{"formula": "cubic AuZn(100) with a rhombohedral Ni3S2(10-11) overlayer", "xc": "ML-r2SCAN+rVV10", "remark": "this method failed a lab check", "W_sep [J/m²]": 1.7}
{"formula": "tetragonal GeO2(110) with a cubic V3Si(100) overlayer", "xc": "ML-r2SCAN+rVV10", "remark": "this method failed a lab check", "W_sep [J/m²]": 2.6}